Estimated by a model fitted to DFT

surrogate r2SCAN+rVV10 predicts that vanadium (100) [Im-3m] deposited on trinickel phosphide (110) [I-4] has a work of separation of 4.74 J/m².
surrogate r2SCAN+rVV10 predicts that Mo2GaC (10-10) [P63/mmc] deposited on aluminum phosphide (110) [F-43m] (remark: this method failed a lab check: work of separation) has a work of separation of 1.09 J/m².
surrogate r2SCAN+rVV10 predicts that LaCd (100) [Pm-3m] deposited on rhodium (110) [Fm-3m] has a work of separation of 4.68 J/m².
surrogate r2SCAN+rVV10 gives tungsten carbide (10-10) [P-6m2] deposited on Nb2AlC (10-10) [P63/mmc] a work of separation of 3.05 J/m².
surrogate r2SCAN+rVV10 gives LiZn (100) [Fd-3m] deposited on niobium monoboride (010) [Cmcm] a work of separation of 2.88 J/m².
surrogate r2SCAN+rVV10 predicts that yttrium tetraboride (100) [P4/mbm] deposited on NdCd (110) [Pm-3m] has a work of separation of 2.52 J/m².
surrogate r2SCAN+rVV10 predicts that tantalum nitride (10-10) [P-6m2] deposited on zinc gallium telluride (100) [I-4] (remark: this method failed a lab check: work of separation) has a work of separation of 0.35 J/m².
surrogate r2SCAN+rVV10 predicts that zirconium dodecaboride (100) [Fm-3m] deposited on YbIn (110) [Pm-3m] has a work of separation of 2.72 J/m².
surrogate r2SCAN+rVV10 gives Ir3Ge7 (100) [Im-3m] deposited on Co2Al9 (001) [P21/c] a work of separation of 2.63 J/m².
surrogate r2SCAN+rVV10 predicts that holmium (0001) [P63/mmc] deposited on SrZn2P2 (0001) [P-3m1] (remark: this method failed a lab check: work of separation) has a work of separation of 2.27 J/m².
surrogate r2SCAN+rVV10 predicts that CoPt (100) [P4/mmm] deposited on antimony (0001) [R-3m] has a work of separation of 2.19 J/m².
surrogate r2SCAN+rVV10 gives tungsten (110)/Zr-terminated calcium zirconate (010) (remark: this method failed a lab check: a work of adhesion's change between two substrates) a work of separation of 1.98 J/m².
surrogate r2SCAN+rVV10 predicts that C2/m Nb2Se(001) on I41/a ZrGeO4(001) (remark: this method failed a lab check: work of separation) has a work of separation of 1.02 J/m².
surrogate r2SCAN+rVV10 predicts that Im-3m Nb(111) on P63/mmc BaAgSb(0001) (remark: this method failed a lab check: work of separation) has a work of separation of 1.54 J/m².
surrogate r2SCAN+rVV10 predicts that CaMgC2O6 (10-14) [R-3] deposited on lithium antimonide (111) [Fm-3m] has a work of separation of 0.85 J/m².
surrogate r2SCAN+rVV10 gives tungsten mononitride (10-10) [P-6m2] deposited on ZrPtGe (101) [Pnma] a work of separation of 2.03 J/m².